Estimated by a model fitted to DFT

We ran surrogate HSE on a pair made of gold replacing carbon and tin replacing silicon in 4H-SiC (space group P6_3mc, no. 186) and found that its binding energy (> 0 is attractive) for Au_C• + Sn_Si× → (Au_C-Sn_Si)• is 0.31 eV.